Surrogate-model predictions:

crystal; method; dipole potential step across the interface [eV]
film of anti-ThCr2Si2-type La2BiO2 (103) on cubic CdS (110); ML-r2SCAN+rVV10; -1.36
film of orthorhombic LaGaO3 (110) on InSe (0001) [P6_3/mmc]; ML-r2SCAN+rVV10; -0.04
P-3m1 SnSe2(0001) on P42/nmc ZrO2(001); ML-r2SCAN+rVV10; -0.29
film of cubic ZnSe (110) on trigonal SrMg2As2 (0001); ML-r2SCAN+rVV10; 1.27
film of hexagonal Mg (10-11) on trigonal CuScS2 (11-20); ML-r2SCAN+rVV10; -0.20
film of cubic Mo3Ge (111) on cubic NbRuSb (110); ML-r2SCAN+rVV10; 0.02
film of cubic CdTe (110) on orthorhombic Bi2GeO5 (100); ML-r2SCAN+rVV10; -0.10
film of cubic BaNbO3 (110) on orthorhombic CsS (011); ML-r2SCAN+rVV10; 1.86
film of cubic AlSb (110) on orthorhombic Si2N2O (110); ML-r2SCAN+rVV10; -0.32
P4/nmm BiOBr(001) on P-1 HfZrO4(001) [baddeleyite (001)]; ML-r2SCAN+rVV10; -0.54
film of orthorhombic perovskite NaMgF3 (001) on orthorhombic FeP2 (010); ML-r2SCAN+rVV10; -1.03
film of cubic LaMg (110) on hexagonal MoTe2 (0001); ML-r2SCAN+rVV10; -0.87